These calculated values have been blurred a little, so none is exact.

Going by approximate DFT-r2SCAN, the E_bind (W_Hf^{0} + H_i^{1+} → (W_Hf-H_i)^{1+}, positive = bound) for W_Hf-H_i in monoclinic HfO2 should be about 0.03 eV.
The approximate DFT-HSE06 prediction for the E_bind (EF at the CBM, positive = bound) of C_N-S_N in AlN is about 0.39 eV.
For a system consisting of Al_Ga-Fe_Ga in GaN, the approximate DFT-HSE06 E_bind (EF at the CBM, positive = bound) is about 0.17 eV.
Approximate DFT-r2SCAN puts the E_bind (Ge_Ga^{1+} + V_O^{0} → (Ge_Ga-V_O)^{1+}, positive = bound) for Ge_Ga-V_O in beta-Ga2O3 at 0.4 eV.
When B_C-C_i in 4H-SiC (remark: B_C–C_i(+3) has rearranged away from the named sites) is treated with approximate DFT-r2SCAN, the E_bind (B_C^{1+} + C_i^{2+} → (B_C-C_i)^{3+}, positive = bound) is about 5.22 eV.
Checked the approximate DFT-HSE06 E_bind (P_Ge^{1+} + V_Ge^{2-} → (P_Ge-V_Ge)^{1-}, positive = bound) for P_Ge-V_Ge in Ge and got about 0.95 eV.
Within the approximate DFT-r2SCAN approximation, the E_bind (Cl_O^{1+} + La_Al^{0} → (Cl_O-La_Al)^{1+}, positive = bound) for Cl_O-La_Al in α-Al2O3 takes the value 0.44 eV.
For the E_bind (Na_Ca^{1-} + H_i^{1-} → (Na_Ca-H_i)^{2-}, positive = bound) for Na_Ca-H_i in fluorite CaF2, the approximate PBE0 value is about -0.3 eV.
The E_bind (EF at midgap, positive = bound) obtained with approximate DFT-HSE06 for Si_C-V_C in cubic diamond (C) is about 6.05 eV.
Applied to P on Si's site next to a vacancy of Si in 3C-SiC (F-43m) (remark: P_Si–v_Si(+1) can rearrange into a lower defect; P_Si–v_Si can rearrange into a lower defect; v_Si can rearrange into a lower defect), approximate DFT-r2SCAN gives the E_bind (P_Si^{1+} + V_Si^{0} → (P_Si-V_Si)^{1+}, positive = bound) as about -0.2 eV.
Using approximate DFT-HSE06, we find that the E_bind (Li_Al^{0} + O_N^{1+} → (Li_Al-O_N)^{1+}, positive = bound) for Li_Al-O_N in AlN is about 1.00 eV.
The value we adopt for the approximate PBE0 E_bind (F_O^{0} + V_O^{0} → (F_O-V_O)^{0}, positive = bound) of F on O's site next to a vacancy of O in wurtzite BeO (P63mc) is 0.8 eV.
Question: For W_Hf-H_i in monoclinic HfO2, what is the E_bind (W_Hf^{2+} + H_i^{1+} → (W_Hf-H_i)^{3+}, positive = bound) in approximate DFT-HSE06? Answer: -0.23 eV.
We report the approximate DFT-HSE06 E_bind (EF at the VBM, positive = bound) for Al_Si-Ga_Si in Si as 0.64 eV.
In approximate PBE0, the E_bind (Zr_Ga^{1+} + O_i^{2-} → (Zr_Ga-O_i)^{1-}, positive = bound) associated with Zr on Ga's site next to interstitial O in beta-Ga2O3 (C2/m) is about 2.0 eV.
With exchange and correlation described by approximate PBE0, the E_bind (La_Hf^{1-} + Cu_i^{2+} → (La_Hf-Cu_i)^{1+}, positive = bound) for La_Hf-Cu_i in monoclinic HfO2 (P21/c) is 0.67 eV.
Our approximate DFT-r2SCAN estimate of the E_bind (As_N^{1+} + Zn_Ga^{0} → (As_N-Zn_Ga)^{1+}, positive = bound) for As_N-Zn_Ga in GaN (remark: As_N–Zn_Ga can rearrange into a lower defect) is 1.41 eV.
Entry for Ge_Si-Mg_Si in β-Si3N4 (remark: Ge_Si–Mg_Si(-4) has rearranged away from the named sites; some electrons of Ge_Si–Mg_Si(-4) may be the host's own; Ge_Si–Mg_Si(-4) may not be converged): approximate DFT-r2SCAN E_bind (Ge_Si^{2-} + Mg_Si^{2-} → (Ge_Si-Mg_Si)^{4-}, positive = bound) = -1.56 eV.
